# Neural-network predictions for real and hypothetical materials (not calculations)

Fe2Ga5Al5Sc2 in #82 by ML-r2SCAN => longitudinal wave speed c_L 5.62 km/s
Rh2ZnAlMg in #147 by ML-r2SCAN => longitudinal wave speed c_L 5.50 km/s